Machine-learning estimates, not calculations

formula; symmetry; system; theory; remark; result
zinc-blende GaAs; F-43m; S on As's site next to Ti on Ga's site; estimated DFT-HSE06; shallow levels aren't counted; transition level above valence band (+1/0) 1.24 eV
wurtzite GaN; -; defect pair of substitutional zirconium on the gallium site and a nitrogen interstitial; ML-predicted DFT-HSE06; shallow levels aren't counted; transition level above valence band (+2/+1) 0.91 eV